Machine-learning estimates, not calculations

the P63/mmc C(0001)/Fm-3m TbTe(100) interface was studied in ML-estimated r2SCAN+rVV10, where its work of separation equals 0.2 J/m².
Within ML-estimated r2SCAN+rVV10, the P-31c Ti3O(0001)/Fm-3m HfB12(111) interface is found to have a work of separation of 8.7 J/m².